# A fitted model's guesses for possibly hypothetical materials

Calculations on a film of dicalcium silicide (100) on K3OI(110) with ML-r2SCAN+rVV10 with HSE06 band edges yield a valence-band offset (Ca2Si minus K3OI) of 2.26 eV.

Calculations on P-3m1 MgCl2(0001) on I-42d ZnGeAs2(110) with ML-r2SCAN+rVV10 with HSE06 band edges yield a valence-band offset (MgCl2 minus ZnGeAs2) of -3.85 eV.

Calculations on a film of lanthanum oxysulfide (0001) on potassium sulfide (111) with ML-r2SCAN+rVV10 with HSE06 band edges yield a valence-band offset (La2O2S minus K2S) of -0.50 eV.

Calculations on P-3m1 SrMg2Bi2(0001) on R-3m CdCl2(0001) with ML-r2SCAN+rVV10 with HSE06 band edges yield a valence-band offset (SrMg2Bi2 minus CdCl2) of 5.19 eV.

Calculations on P-3m1 Nd2O2Se(0001) on P-3m1 SnS2(0001) with ML-r2SCAN+rVV10 with HSE06 band edges (remark: 4f levels left out) yield a valence-band offset (Nd2O2Se minus SnS2) of 1.96 eV.

With ML-r2SCAN+rVV10 with HSE06 band edges, we obtain for a film of barium fluoride (111) on sodium phosphide (0001) a valence-band offset (BaF2 minus Na3P) of -5.93 eV.

With ML-r2SCAN+rVV10 with HSE06 band edges, we obtain for a film of magnesium germanium phosphide (110) on gadolinium oxide (110) (remark: 4f levels left out) a valence-band offset (MgGeP2 minus Gd2O3) of 2.65 eV.

With ML-r2SCAN+rVV10 with HSE06 band edges, we obtain for a film of ScAlN2(010) [wurtzite (10-10)] on silica(001) (P41212) a valence-band offset (ScAlN2 minus SiO2) of 2.69 eV.

Calculations on Fm-3m BaSe(100) on P-3m1 La2O2Te(0001), fit 2 with ML-r2SCAN+rVV10 with HSE06 band edges yield a valence-band offset (BaSe minus La2O2Te) of -1.07 eV.

With ML-r2SCAN+rVV10 with HSE06 band edges, we obtain for a film of bismuth oxytelluride (103) on bismuth oxyselenide (103) a valence-band offset (Bi2O2Te minus Bi2O2Se) of 0.85 eV.

With ML-r2SCAN+rVV10 with HSE06 band edges, we obtain for a film of bismuth tantalate (010) on titanium dioxide (100) (P42/mnm) a valence-band offset (BiTaO4 minus TiO2) of 1.89 eV.

Calculations on a film of zinc fluoride (100) on cadmium diphosphide (100) with ML-r2SCAN+rVV10 with HSE06 band edges yield a valence-band offset (ZnF2 minus CdP2) of -4.15 eV.

Calculations on a film of strontium metasilicate (10-1) on platinum disulfide (0001) with ML-r2SCAN+rVV10 with HSE06 band edges yield a valence-band offset (SrSiO3 minus PtS2) of -2.56 eV.

Calculations on Fm-3m CaF2(110) on Fm-3m CsF(100) with ML-r2SCAN+rVV10 with HSE06 band edges yield a valence-band offset (CaF2 minus CsF) of -0.80 eV.

With ML-r2SCAN+rVV10 with HSE06 band edges, we obtain for Fm-3m KCl(100) on P63mc GaN(10-10) a valence-band offset (KCl minus GaN) of -2.41 eV.

Calculations on a film of distrontium germanide (100) on Y2MoO6(010) with ML-r2SCAN+rVV10 with HSE06 band edges yield a valence-band offset (Sr2Ge minus Y2MoO6) of 2.97 eV.

Calculations on a film of lanthanum rhodate (001) on antimony telluride (0001) with ML-r2SCAN+rVV10 with HSE06 band edges yield a valence-band offset (LaRhO3 minus Sb2Te3) of -0.85 eV.

With ML-r2SCAN+rVV10 with HSE06 band edges, we obtain for a film of cadmium fluoride (111) on Ba2NF(01-12), coincidence cell 2 a valence-band offset (CdF2 minus Ba2NF) of -4.90 eV.

Calculations on P-3m1 Ge2Sb2Te5(0001) on P-3m1 SrMg2Bi2(0001), fit 2 with ML-r2SCAN+rVV10 with HSE06 band edges yield a valence-band offset (Ge2Sb2Te5 minus SrMg2Bi2) of -0.83 eV.

With ML-r2SCAN+rVV10 with HSE06 band edges, we obtain for a film of calcium bromide (110) on AlWO4(20-1) a valence-band offset (CaBr2 minus AlWO4) of -0.10 eV.

Calculations on P3121 Se(10-10) on P-3m1 HfS2(0001), fit 2 with ML-r2SCAN+rVV10 with HSE06 band edges yield a valence-band offset (Se minus HfS2) of 1.29 eV.

With ML-r2SCAN+rVV10 with HSE06 band edges, we obtain for a film of rubidium hexachloroplatinate (111) on thorium dioxide (111) a valence-band offset (Rb2PtCl6 minus ThO2) of -0.95 eV.

With ML-r2SCAN+rVV10 with HSE06 band edges, we obtain for a film of Cu2CdSiTe4(001) on germanium(100), coincidence cell 2 a valence-band offset (Cu2CdSiTe4 minus Ge) of -0.54 eV.

With ML-r2SCAN+rVV10 with HSE06 band edges, we obtain for a film of CaAgP(10-10) on CaCd2As2(10-11) a valence-band offset (CaAgP minus CaCd2As2) of 0.67 eV.

Calculations on a film of hexagonal cadmium sulfide (10-10) on cesium tellurium chloride (111) with ML-r2SCAN+rVV10 with HSE06 band edges yield a valence-band offset (CdS minus Cs2TeCl6) of 0.95 eV.

With ML-r2SCAN+rVV10 with HSE06 band edges, we obtain for a film of bismuth oxyiodide (001) on tungsten diselenide (0001) a valence-band offset (BiOI minus WSe2) of -1.85 eV.

With ML-r2SCAN+rVV10 with HSE06 band edges, we obtain for a film of barium zirconate (100) on zinc metatitanate (10-14) a valence-band offset (BaZrO3 minus ZnTiO3) of 0.92 eV.

With ML-r2SCAN+rVV10 with HSE06 band edges, we obtain for Pmc21 AlInN2(100) [wurtzite (11-20)] on C2/c CaGa4O7(20-1) a valence-band offset (AlInN2 minus CaGa4O7) of 1.60 eV.

Calculations on I-42d SiO2(110) on F-43m LiAlSi(110) with ML-r2SCAN+rVV10 with HSE06 band edges yield a valence-band offset (SiO2 minus LiAlSi) of -5.23 eV.

With ML-r2SCAN+rVV10 with HSE06 band edges, we obtain for a film of thallium(III) fluoride (010) on monoclinic gallium oxide (100) a valence-band offset (TlF3 minus Ga2O3) of -2.48 eV.

With ML-r2SCAN+rVV10 with HSE06 band edges, we obtain for a film of SrMg2As2(10-11) on lithium niobite (0001), coincidence cell 2 a valence-band offset (SrMg2As2 minus LiNbO2) of -0.24 eV.

With ML-r2SCAN+rVV10 with HSE06 band edges, we obtain for a film of tantalum(V) nitride (001) on RbLuSe2(10-11) a valence-band offset (Ta3N5 minus RbLuSe2) of -0.03 eV.